Estimates for ideal, clean interfaces

film of ScTaO$_4$ (010) on SrSb$_2$O$_6$ (11$\bar{2}$0) / ML-r2SCAN+rVV10 / work of separation (WoS) 1.95 J m⁻²